Neither calculated nor measured, every value below is a machine-learned model's estimate of what the named method would find. Some random noise has been added.

The estimated HSE06 hybrid DFT pairing energy for neutral pair from neutral constituents (> 0 is attractive) for a nearest-neighbor La_Sc–Nb_i pair in cubic scandia is 0.0 eV.
Evaluating the complex binding energy (neutral defects, positive if bound) for a defect pair of a substitutional F impurity and a substitutional O impurity in diamond-cubic Ge (Fd-3m) with estimated HSE06 hybrid DFT gives 1.6 eV.
Within the estimated HSE06 hybrid DFT approximation, the binding energy (positive if they attract) (between neutral defects) for substitutional Si paired with substitutional Hf in diamond-cubic Ge (Fd-3m, cubic) takes the value 0.1 eV.
Within the estimated r2SCAN meta-GGA approximation, the segregation energy for aluminum on a host lattice site where La meets Ge(110) (remark: an idealized interface) takes the value -0.71 eV.
The value we adopt for the estimated HSE06 hybrid DFT binding energy E_b (neutral defects, isolated defects minus complex) of As on Te's site next to interstitial Sc in ZnTe (F-43m) is 2.72 eV.
The interface segregation energy (referenced to the dopant inside the semiconductor, negative if the best interface site attracts it) for tin occupying one Ge site sitting between the ZrSi2 film and the Ge(001) surface (remark: an idealized interface), according to estimated r2SCAN meta-GGA, is about 0.1 eV.
Turning to one cobalt atom in an interstitial position at the junction of RhO2 and Si(110) (remark: an idealized interface), the estimated r2SCAN meta-GGA bulk-to-interface transfer energy (dopant energy at the best interface site minus that in the semiconductor) amounts to -0.1 eV.
This section concerns S on N's site next to Sb on N's site in wurtzite GaN (P63mc), whose binding energy of the complex (neutral defects, isolated defects minus complex) in estimated HSE06 hybrid DFT is 0.44 eV.
The estimated r2SCAN meta-GGA value of the interfacial segregation energy (energy at the preferred interface site, taking the semiconductor interior as zero) for a single tungsten interstitial at the interface of Ge(001) with an overlayer of CoSi2 (remark: an idealized interface) is about -4.6 eV.
We consider Pd3Sn on SiGe(001) with the iron interstitial at the interface (remark: an idealized interface), for which the estimated r2SCAN meta-GGA best-site segregation energy (interface minus semiconductor interior) is -1.89 eV.
In estimated HSE06 hybrid DFT, the E_b for neutral defects (isolated defects minus complex) associated with P incorporated on the Si sublattice next to Pd incorporated on the Si sublattice in zinc-blende Si₀.₅Ge₀.₅ (ordered alloy) is 1.3 eV.
The estimated HSE06 hybrid DFT functional places the trapping energy (energy released when the neutral cluster binds one more neutral interstitial) for a vacancy decorated with two As on adjacent substitutional sites in Ge with an interstitial vanadium atom attached at 3.24 eV.
Method: estimated HSE06 hybrid DFT; property: binding energy (positive if they attract) (between neutral defects); structure: Bi on Ge's site next to P on O's site in rutile GeO2 (P42/mnm); value: 2.69 eV.
The predicted binding energy (positive if they attract) (between neutral defects) for a vacancy–Sn defect pair (V(Hf)–Sn(Hf)) in zircon-type hafnium silicate, using estimated HSE06 hybrid DFT, is -0.2 eV.
The estimated HSE06 hybrid DFT number for the binding energy (positive if they attract) (between neutral defects) of a defect pair of vanadium at the Ge position and B at the Ge position in zinc-blende SiGe (F-43m, No. 216, ordered arrangement of the alloy atoms) is 1.21 eV.
The estimated r2SCAN+rVV10 number for the work of separation of a layer of AgMg(110) on a substrate of MoB2(10-14) with 2.1e14 atoms/cm² of boron sandwiched between them (remark: this method has passed no lab check, and failed one on pairs that react) is about 2.4 J/m2.
